Task: estimate the ML-r2SCAN result for TaRhPt (space group Cmcm).
Answer: DOS(E_F) 0.572 per eV per atom

Q: What does ML-r2SCAN give for La₂Pd₂In₃ (space group C2/m)?
A: The DOS(E_F) is 0.656 per eV per atom.